Estimates for ideal, clean interfaces

According to ML-r²SCAN+rVV10, LuIr2(100) [Fd-3m] on a Cu3VS4(100) [P-43m] substrate (remark: this method failed a lab check: work of separation) has a work of interfacial separation of 2.25 J/m².
At the ML-r²SCAN+rVV10 level, Si(110) [Fd-3m] on a MgTiO3(01-12) [R-3] substrate shows a work of interfacial separation of 1.58 J/m².
At the ML-r²SCAN+rVV10 level, DyH2(111) [Fm-3m] on a BaAg2(112) [Imma] substrate shows a work of interfacial separation of 1.13 J/m².
According to ML-r²SCAN+rVV10, P42/mnm CrO2(100) on Fm-3m AgCl(100) (remark: this method failed a lab check: work of separation) has a work of interfacial separation of 0.81 J/m².